According to ML-HSE06+SOC, the AlP₀.₆₈₇₅As₀.₃₁₂₅/Hg₀.₂₅Zn₀.₅Mg₀.₂₅S heterojunction (substrate: GaAs(110)) (remark: this method failed a lab check) has a ΔEc (Hg₀.₂₅Zn₀.₅Mg₀.₂₅S relative to AlAs₀.₃₁₂₅P₀.₆₈₇₅) of -0.42 eV.

According to ML-HSE06+SOC, the Hg₀.₅Zn₀.₅S₀.₃₁₂₅Te₀.₆₈₇₅/MgTe₀.₁₈₇₅Se₀.₈₁₂₅ heterojunction (substrate: ZnTe(001)) (remark: this method failed a lab check) has a ΔEc (MgSe₀.₈₁₂₅Te₀.₁₈₇₅ relative to Hg₀.₅Zn₀.₅S₀.₃₁₂₅Te₀.₆₈₇₅) of 1.17 eV.

At the ML-HSE06+SOC level, Ge/Al0.1875Ga0.8125As0.5625P0.4375 on Si0.78125Ge0.21875(001) (remark: this method failed a lab check) shows a ΔEc (Al₀.₁₈₇₅Ga₀.₈₁₂₅As₀.₅₆₂₅P₀.₄₃₇₅ relative to Ge) of 0.09 eV.

According to ML-HSE06+SOC, the Al₀.₃₁₂₅Ga₀.₆₈₇₅As₀.₆₂₅Sb₀.₃₇₅/Al₀.₄₃₇₅In₀.₅₆₂₅As heterojunction (substrate: Al₀.₆₈₇₅Ga₀.₃₁₂₅Sb(001)) (remark: this method failed a lab check) has a ΔEc (In₀.₅₆₂₅Al₀.₄₃₇₅As relative to Al₀.₃₁₂₅Ga₀.₆₈₇₅As₀.₆₂₅Sb₀.₃₇₅) of -0.09 eV.

At the ML-HSE06+SOC level, the AlSb₀.₈₇₅As₀.₁₂₅/InP heterojunction (substrate: InP(001)) (remark: this method failed a lab check) shows a ΔEc (InP relative to AlAs₀.₁₂₅Sb₀.₈₇₅) of -0.60 eV.

At the ML-HSE06+SOC level, the Cd₀.₅Hg₀.₅S/In₀.₁₂₅Al₀.₇₅Ga₀.₁₂₅As₀.₈₇₅P₀.₁₂₅ heterojunction (substrate: InP(001)) (remark: this method failed a lab check) shows a ΔEc (In₀.₁₂₅Al₀.₇₅Ga₀.₁₂₅As₀.₈₇₅P₀.₁₂₅ relative to Hg₀.₅Cd₀.₅S) of 1.16 eV.

According to ML-HSE06+SOC, the Ga₀.₃₇₅In₀.₆₂₅Sb/InAs heterojunction (substrate: GaSb(001)) (remark: this method failed a lab check) has a ΔEc (InAs relative to In₀.₆₂₅Ga₀.₃₇₅Sb) of -0.74 eV.

According to ML-HSE06+SOC, the Al₀.₆₈₇₅In₀.₃₁₂₅As/AlSb₀.₆₂₅As₀.₃₇₅ heterojunction (substrate: In₀.₀₆₂₅Ga₀.₉₃₇₅Sb(001)) (remark: this method failed a lab check) has a ΔEc (AlAs₀.₃₇₅Sb₀.₆₂₅ relative to In₀.₃₁₂₅Al₀.₆₈₇₅As) of 0.32 eV.

At the ML-HSE06+SOC level, the In₀.₇₅Ga₀.₂₅As₀.₁₈₇₅P₀.₈₁₂₅/Ga₀.₆₂₅In₀.₃₇₅As heterojunction (substrate: InP(110)) (remark: this method failed a lab check) shows a ΔEc (In₀.₃₇₅Ga₀.₆₂₅As relative to In₀.₇₅Ga₀.₂₅As₀.₁₈₇₅P₀.₈₁₂₅) of -0.25 eV.

At the ML-HSE06+SOC level, the In₀.₇₅Ga₀.₂₅As₀.₉₃₇₅P₀.₀₆₂₅/InAs heterojunction (substrate: GaSb(001)) (remark: this method failed a lab check) shows a ΔEc (InAs relative to In₀.₇₅Ga₀.₂₅As₀.₉₃₇₅P₀.₀₆₂₅) of -0.03 eV.

At the ML-HSE06+SOC level, the Mg₀.₈₇₅Hg₀.₁₂₅Se/CdSe₀.₅S₀.₅ heterojunction (substrate: Al₀.₄₃₇₅Ga₀.₅₆₂₅Sb(001)) (remark: this method failed a lab check) shows a ΔEc (CdS₀.₅Se₀.₅ relative to Hg₀.₁₂₅Mg₀.₈₇₅Se) of -0.68 eV.

According to ML-HSE06+SOC, In0.625Ga0.375As0.5625P0.4375/In0.375Ga0.625As0.125P0.875 on GaAs(001) (remark: this method failed a lab check) has a ΔEc (In₀.₃₇₅Ga₀.₆₂₅As₀.₁₂₅P₀.₈₇₅ relative to In₀.₆₂₅Ga₀.₃₇₅As₀.₅₆₂₅P₀.₄₃₇₅) of 0.41 eV.

According to ML-HSE06+SOC, Hg0.1875Mg0.8125Te/In0.125Al0.625Ga0.25Sb on Zn0.5625Cd0.4375Te(110) (remark: this method failed a lab check) has a ΔEc (In₀.₁₂₅Al₀.₆₂₅Ga₀.₂₅Sb relative to Hg₀.₁₈₇₅Mg₀.₈₁₂₅Te) of -0.05 eV.

At the ML-HSE06+SOC level, AlSb/In0.75Al0.25As on InP(001) (remark: this method failed a lab check) shows a ΔEc (In₀.₇₅Al₀.₂₅As relative to AlSb) of -0.71 eV.

According to ML-HSE06+SOC, Hg0.1875Mg0.8125Se0.1875Te0.8125/Cd0.5Mg0.5Te on CdTe(110) (remark: this method failed a lab check) has a ΔEc (Cd₀.₅Mg₀.₅Te relative to Hg₀.₁₈₇₅Mg₀.₈₁₂₅Se₀.₁₈₇₅Te₀.₈₁₂₅) of 0.33 eV.

According to ML-HSE06+SOC, the GaP₀.₁₂₅As₀.₈₇₅/Ga₀.₁₂₅In₀.₈₇₅P heterojunction (substrate: GaAs(001)) (remark: this method failed a lab check) has a ΔEc (In₀.₈₇₅Ga₀.₁₂₅P relative to GaAs₀.₈₇₅P₀.₁₂₅) of -0.19 eV.

At the ML-HSE06+SOC level, GaAs0.6875Sb0.3125/In0.125Al0.4375Ga0.4375As on InP(001) (remark: this method failed a lab check) shows a ΔEc (In₀.₁₂₅Al₀.₄₃₇₅Ga₀.₄₃₇₅As relative to GaAs₀.₆₈₇₅Sb₀.₃₁₂₅) of 0.26 eV.

At the ML-HSE06+SOC level, Hg0.1875Zn0.8125Se/Al0.5625Ga0.4375As0.4375Sb0.5625 on ZnSe(001) (remark: this method failed a lab check) shows a ΔEc (Al₀.₅₆₂₅Ga₀.₄₃₇₅As₀.₄₃₇₅Sb₀.₅₆₂₅ relative to Hg₀.₁₈₇₅Zn₀.₈₁₂₅Se) of 0.56 eV.

At the ML-HSE06+SOC level, the In₀.₇₅Al₀.₂₅As₀.₈₇₅Sb₀.₁₂₅/Al₀.₂₅In₀.₇₅As heterojunction (substrate: InAs(001)) (remark: this method failed a lab check) shows a ΔEc (In₀.₇₅Al₀.₂₅As relative to In₀.₇₅Al₀.₂₅As₀.₈₇₅Sb₀.₁₂₅) of 0.01 eV.

At the ML-HSE06+SOC level, In0.5Al0.1875Ga0.3125As/Zn0.375Cd0.125Mg0.5S on InP(001) (remark: this method failed a lab check) shows a ΔEc (Zn₀.₃₇₅Cd₀.₁₂₅Mg₀.₅S relative to In₀.₅Al₀.₁₈₇₅Ga₀.₃₁₂₅As) of 0.60 eV.

At the ML-HSE06+SOC level, CdSe/In0.5Ga0.5Sb on CdSe(001) (remark: this method failed a lab check) shows a ΔEc (In₀.₅Ga₀.₅Sb relative to CdSe) of 0.51 eV.

At the ML-HSE06+SOC level, the Ga₀.₇₅In₀.₂₅As/Al₀.₅₆₂₅Ga₀.₄₃₇₅As₀.₄₃₇₅Sb₀.₅₆₂₅ heterojunction (substrate: InP(001)) (remark: this method failed a lab check) shows a ΔEc (Al₀.₅₆₂₅Ga₀.₄₃₇₅As₀.₄₃₇₅Sb₀.₅₆₂₅ relative to In₀.₂₅Ga₀.₇₅As) of 0.97 eV.

At the ML-HSE06+SOC level, the Ge/Ge₀.₄₀₆₂₅Si₀.₅₉₃₇₅ heterojunction (substrate: Si₀.₂₅Ge₀.₇₅(110)) (remark: this method failed a lab check) shows a ΔEc (Si₀.₅₉₃₇₅Ge₀.₄₀₆₂₅ relative to Ge) of -0.19 eV.

According to ML-HSE06+SOC, the Al₀.₉₃₇₅Ga₀.₀₆₂₅P₀.₇₅Sb₀.₂₅/In₀.₁₂₅Ga₀.₈₇₅As₀.₃₇₅P₀.₆₂₅ heterojunction (substrate: AlAs(001)) (remark: this method failed a lab check) has a ΔEc (In₀.₁₂₅Ga₀.₈₇₅As₀.₃₇₅P₀.₆₂₅ relative to Al₀.₉₃₇₅Ga₀.₀₆₂₅P₀.₇₅Sb₀.₂₅) of 0.28 eV.

At the ML-HSE06+SOC level, the In₀.₁₈₇₅Al₀.₈₁₂₅As₀.₅₆₂₅Sb₀.₄₃₇₅/GaP₀.₀₆₂₅As₀.₉₃₇₅ heterojunction (substrate: In₀.₁₂₅Al₀.₈₇₅As(001)) (remark: this method failed a lab check) shows a ΔEc (GaAs₀.₉₃₇₅P₀.₀₆₂₅ relative to In₀.₁₈₇₅Al₀.₈₁₂₅As₀.₅₆₂₅Sb₀.₄₃₇₅) of -0.25 eV.

At the ML-HSE06+SOC level, In0.625Al0.375As0.375Sb0.625/In0.6875Ga0.3125As on GaAs(001) (remark: this method failed a lab check) shows a ΔEc (In₀.₆₈₇₅Ga₀.₃₁₂₅As relative to In₀.₆₂₅Al₀.₃₇₅As₀.₃₇₅Sb₀.₆₂₅) of -0.45 eV.

According to ML-HSE06+SOC, the Al₀.₅In₀.₅As/In₀.₅Al₀.₅As₀.₈₇₅P₀.₁₂₅ heterojunction (substrate: In₀.₂₅Ga₀.₇₅As(001)) (remark: this method failed a lab check) has a ΔEc (In₀.₅Al₀.₅As₀.₈₇₅P₀.₁₂₅ relative to In₀.₅Al₀.₅As) of 0.04 eV.

According to ML-HSE06+SOC, the GaAs/In₀.₁₂₅Al₀.₇₅Ga₀.₁₂₅As₀.₆₂₅Sb₀.₃₇₅ heterojunction (substrate: GaAs(001)) (remark: this method failed a lab check) has a ΔEc (In₀.₁₂₅Al₀.₇₅Ga₀.₁₂₅As₀.₆₂₅Sb₀.₃₇₅ relative to GaAs) of 0.12 eV.

At the ML-HSE06+SOC level, the Al₀.₈₇₅In₀.₁₂₅N/Ga₀.₈₇₅Al₀.₁₂₅N heterojunction (substrate: AlN(10−10)) (remark: this method failed a lab check) shows a ΔEc (Al₀.₁₂₅Ga₀.₈₇₅N relative to In₀.₁₂₅Al₀.₈₇₅N) of -0.37 eV.

At the ML-HSE06+SOC level, the Al₀.₈₁₂₅In₀.₁₈₇₅As/In₀.₆₂₅Al₀.₃₇₅As₀.₈₇₅P₀.₁₂₅ heterojunction (substrate: ZnSe(001)) (remark: this method failed a lab check) shows a ΔEc (In₀.₆₂₅Al₀.₃₇₅As₀.₈₇₅P₀.₁₂₅ relative to In₀.₁₈₇₅Al₀.₈₁₂₅As) of -0.19 eV.

At the ML-HSE06+SOC level, the InAs/In₀.₈₇₅Al₀.₁₂₅As₀.₇₅Sb₀.₂₅ heterojunction (substrate: InP(001)) (remark: this method failed a lab check) shows a ΔEc (In₀.₈₇₅Al₀.₁₂₅As₀.₇₅Sb₀.₂₅ relative to InAs) of 0.26 eV.

At the ML-HSE06+SOC level, ZnTe/ZnSe0.0625Te0.9375 on ZnTe(001) (remark: this method failed a lab check) shows a ΔEc (ZnSe₀.₀₆₂₅Te₀.₉₃₇₅ relative to ZnTe) of -0.10 eV.